Properties predicted by machine learning (not calculations)

Within an ML model of a dielectric-dependent hybrid with spin–orbit coupling, the SrSnO3–BiGaO3 heterointerface, pseudomorphic on SrSnO3(001) (remark: this method failed a lab check) is found to have a valence band discontinuity ΔEv (positive if higher in SrSnO3) of -1.5 eV.
VRh2Au4 (C2/m) was studied in ML-r²SCAN, where its predicted Eg equals 0.0 eV.
NdCoO3 (P-1) was studied in ML-r2SCAN+U, where its mh* equals 1.3 m₀.
Within ML-r2SCAN+rVV10 with HSE06 band edges, an orthorhombic ScGe (001)/tetragonal ZrO2 (001) Schottky contact (remark: this method failed a lab check) is found to have a barrier height ΦBn of 1.0 eV.
Within ML-r²SCAN, amorphous Fe46B32Cu15Nb7 alloy (remark: a learned potential made the glass; the modulus is about 15% above a fully relaxed glass's) is found to have a Young modulus of 184 GPa.
Mn5Si3-type Y5Si3 (10-10) on cubic GeTe (100) was studied in ML-r2SCAN+rVV10 (remark: this method failed a lab check), where its interfacial work of separation equals 2.1 J m⁻².
ScTa2Co9 (R-3m) was studied in ML-r2SCAN, from the Fermi surface, where its average unscreened plasma frequency equals 2.7 eV.
Within ML-r²SCAN, copper dissolved at low concentration in Re (P6_3/mmc) is found to have a dissolution energy from the elemental solute of 0.7 eV.
La8Zn7C8As (Cm) was studied in ML-r²SCAN, where its plasma frequency equals 2.1 eV.
Within ML-r²SCAN, Cu3MoO3 (Amm2) is found to have a formation energy from the elements of -1.1 eV/atom.
ordered Mg0.75Cd0.25Po (P-43m) was studied in ML-r²SCAN, where its κL (avg., isotopically pure, 300 K, r2SCAN-BTE) equals 4 W m-1 K-1.
Within ML-r²SCAN, the Ag_Au + Au_Ag antisite pair in Ag5Au7 (C2/m) (charge: 0) is found to have an energy cost of swapping two nearby atoms of 0.0 eV.
Within ML-r2SCAN and r2SCAN+rVV10, In2GaAsSe3 (Cm) is found to have a total (electronic + ionic) dielectric constant of 12.
Within ML-r2SCAN+rVV10, Ba3Ca3Br6N2 (Pm-3m) (at 300 K) is found to have an isotopically pure lattice thermal conductivity of 1.0 W m-1 K-1.
The (110) surface plane of Eu2ScSbO6 (Fm-3m) was studied in ML-r²SCAN, where its surface energy equals 1.1 J m⁻².
Within ML-r²SCAN, Zn9Sn3As12P2 (R3) is found to have a bulk modulus B of 64 GPa.